Estimates for ideal, clean interfaces

With ML-r2SCAN+rVV10, we obtain for a V8N(110)/PdSe2(001) junction (remark: this method failed a lab check: work of separation) an ideal work of separation (W_sep) of 3.58 J/m^2.
Calculations on an Ag2BaGeS4(001)/Ag3PS4(100) junction with ML-r2SCAN+rVV10 yield an ideal work of separation (W_sep) of 0.71 J/m^2.
Calculations on a Zr3Si(110)/Cr3C2(001) junction with ML-r2SCAN+rVV10 yield an ideal work of separation (W_sep) of 4.19 J/m^2.
With ML-r2SCAN+rVV10, we obtain for a PdCu3(111)/ZnTe(111)B junction (remark: this method failed a lab check: work of separation) an ideal work of separation (W_sep) of 1.12 J/m^2.